Rough figures, taken from calculations and perturbed at random.

Q: What is the approximate hybrid DFT (HSE06) E_bind (isolated defects minus complex) for neutral pair from neutral constituents for C on B's site next to S on N's site in BN (F-43m) (remark: C_B–S_N(0) can rearrange into a lower defect; C_B–S_N can rearrange into a lower defect)? A: 2.41 eV.
For a system consisting of Y incorporated on the Zr sublattice adjacent to the H interstitial in monoclinic ordered Hf0.5Zr0.5O2 (Pc, an ordered alloy), the approximate hybrid DFT (HSE06) E_bind (isolated defects minus complex) for neutral pair from neutral constituents is about 4.93 eV.
The approximate hybrid DFT (HSE06) value of the E_bind (isolated defects minus complex) for neutral pair from neutral constituents for Ga on Hf's site next to a vacancy of O in HfZrO4 (Pc, an ordered alloy) is 3.6 eV.
Within the approximate hybrid DFT (HSE06) approximation, the E_bind (isolated defects minus complex) for neutral pair from neutral constituents for Ge incorporated on the La sublattice adjacent to Ge incorporated on the La sublattice in A-type lanthana takes the value 1.97 eV.
The short answer is that the approximate hybrid DFT (HSE06) E_bind (isolated defects minus complex) for neutral pair from neutral constituents for Be incorporated on the Al sublattice adjacent to Zn incorporated on the Al sublattice in AlN (aluminum nitride) is about 0.0 eV.
If approximate hybrid DFT (HSE06) is used for F incorporated on the O sublattice adjacent to N incorporated on the O sublattice in o-hafnia (Pca21), the resulting E_bind (isolated defects minus complex) for neutral pair from neutral constituents is 4.14 eV.
If you need the E_bind (isolated defects minus complex) for neutral pair from neutral constituents for B incorporated on the Ge sublattice adjacent to a Ge vacancy in zinc blende Si0.5Ge0.5 (an ordered alloy) (remark: B_Ge–v_Ge(0) can rearrange into a lower defect; v_Ge(0) can rearrange into a lower defect), approximate hybrid DFT (HSE06) gives 0.6 eV.
Modelling P incorporated on the Si sublattice adjacent to P incorporated on the Si sublattice in tetragonal ZrSiO4 (zirconium silicate) (I41/amd) with approximate hybrid DFT (HSE06), one finds that the E_bind (isolated defects minus complex) for neutral pair from neutral constituents is about 0.7 eV.
The approximate hybrid DFT (HSE06) value of the E_bind (isolated defects minus complex) for neutral pair from neutral constituents for Y incorporated on the Al sublattice adjacent to Zr incorporated on the Al sublattice in AlN (aluminum nitride) is 0.36 eV.
The table lists the approximate hybrid DFT (HSE06) E_bind (isolated defects minus complex) for neutral pair from neutral constituents for F incorporated on the O sublattice adjacent to Si incorporated on the Ge sublattice in rutile germania (P42/mnm) as 0.2 eV.
